Note: every value here is a machine-learned estimate of the named method's result; none was calculated or measured. Some random noise has been added.

The ML-estimated HSE06 prediction for the defect binding energy (pair and separate parts all uncharged, positive means bound) of the nearest-neighbour pair of an extra Ta atom between lattice sites and interstitial N in zinc-blende AlAs is about 2.8 eV.
As for a layer of CuAu(101) on a substrate of HfO2(101) (tetragonal zirconia structure) with C at a coverage of 0.21 ML sandwiched between them (remark: this method failed a lab check: a work of adhesion's change between two substrates), the interfacial work of separation (both surfaces relaxed, impurity retained by the one that binds it more strongly) with ML-estimated r2SCAN+rVV10 comes out at about 0.8 J/m2.
Question: For the nearest-neighbour configuration of Ru at an interstitial site and Ba on the Ge sublattice in SiGe, what is the binding energy (energy released when two neutral defects form a neutral pair) in ML-estimated HSE06? Answer: 2.9 eV.
If ML-estimated r2SCAN is used for S on the Ge sublattice at the Y5Si3/Ge(001) interface (remark: an idealized interface), the resulting segregation energy (energy change on moving the dopant from inside the semiconductor to its most stable interface site) is -4.1 eV.
Within ML-estimated HSE06, the pair binding energy (neutral charge states, negative if unbound) for Sb occupying one Ge site paired with substitutional Al on the Si site at nearest-neighbour distance in SiGe (F-43m) comes to about 1.5 eV.
The ML-estimated HSE06 result for the interstitial binding energy (relative to the existing neutral cluster and a distant neutral interstitial, positive if bound) of Pd at an interstitial site trapped by the vacancy-centred SeV cluster in Si (Fd-3m) is 3.4 eV.
Our ML-estimated r2SCAN estimate of the dopant segregation energy (best interface site relative to the semiconductor interior, negative if the interface is preferred) for the B_i defect at the Si(110) face beneath a layer of NbIr (remark: an idealized interface) is -3.44 eV.
With the ML-estimated HSE06 functional, the defect binding energy (pair and separate parts all uncharged, positive means bound) for Ga substituting for Si next to a single Br atom replacing O in SiO2 (P3221) works out to 6.5 eV.
For the complex formed when a single C interstitial joins a vacancy decorated with two B on adjacent substitutional sites in Si (Fd-3m) (remark: all defects neutral), the stepwise interstitial binding energy at the ML-estimated HSE06 level of theory is 4.63 eV.
Note on an interstitial Nb atom at an interface site in the Nb3Ge/Si(001) stack (remark: an idealized interface): dopant segregation energy (positive if the dopant prefers the semiconductor interior to every interface site) with ML-estimated r2SCAN is -2.45 eV.
Note that the ML-estimated r2SCAN segregation energy (dopant energy at the best interface site minus that inside the semiconductor) for an interface between ScGa (relaxed from COD 2310243) and SiGe(110) containing substitutional Zn on the Si site (remark: an idealized interface) is -1.4 eV.
